Predictions of a model fitted to DFT for materials that may not exist (not simulated directly).

Task: estimate the ML-r2SCAN with HSE06 band edges result for an Al substitutional on N (Al$_\text{N}$) in CaS$_2$C$_2$N$_2$ (C2/c) (remark: further charges may be stable).
Answer: acceptor ionization energy (0/-1) 3.06 eV